compound & functional & remark & work of separation [J/m^2] \\
\hline
film of hexagonal Zr5Ge3(10-10) on cubic Mo3Si(110) & ML-r²SCAN+rVV10 & this method failed a lab check & 4.67 \\
film of orthorhombic CaCl2(010) on rhombohedral ZnTiO3(0001) & ML-r²SCAN+rVV10 & this method failed a lab check & 0.70 \\
P-6m2 WC(10-10) on F-43m TiPtGe(100) & ML-r²SCAN+rVV10 & this method failed a lab check & 3.41 \\
Pnma BaCu2Se2(101) on P63/mmc Ti(0001) & ML-r²SCAN+rVV10 & this method failed a lab check & 2.64 \\
film of orthorhombic Mo2C(101) on cubic InSb(110) & ML-r²SCAN+rVV10 & this method failed a lab check & 2.30 \\
film of cubic SrF2(111) on cubic SiC2N4(111) & ML-r²SCAN+rVV10 & this method failed a lab check & 0.73 \\
film of orthorhombic Sr2Ge(001) on orthorhombic perovskite KNbO3(100), fit 2 & ML-r²SCAN+rVV10 & this method failed a lab check & 0.96 \\
film of β-BaCu4S3(010) on cubic Ge(111), fit 3 & ML-r²SCAN+rVV10 & this method failed a lab check & 0.82 \\
film of monoclinic Nb6C5(11-1) on orthorhombic Zn2SnO4(101) [spinel (111)] & ML-r²SCAN+rVV10 & this method failed a lab check & 2.71 \\
film of cubic La2Hf2O7(110) on TiO2(112) [I4_1/amd] & ML-r²SCAN+rVV10 & this method failed a lab check & 0.98 \\
film of cubic BaMoO3(100) on tetragonal Cu2WS4(001) & ML-r²SCAN+rVV10 & this method failed a lab check & 0.86 \\
film of orthorhombic perovskite BaTiO3(010) on zircon-type HfSiO4(110) & ML-r²SCAN+rVV10 & this method failed a lab check & 1.77 \\
film of cubic CaF2(110) on cubic Rb2PtCl6(111), fit 3 & ML-r²SCAN+rVV10 & this method failed a lab check & 0.28 \\
film of monoclinic Sr2Ru3O10(100) on cubic Ir(110) & ML-r²SCAN+rVV10 & this method failed a lab check & 2.23 \\
film of rhombohedral GeSb2Te4(0001) on rhombohedral NaN3(11-20) & ML-r²SCAN+rVV10 & this method failed a lab check & 0.21 \\
film of cubic GaAs(100) on matlockite-type NdOCl(001) & ML-r²SCAN+rVV10 & this method failed a lab check & 0.47 \\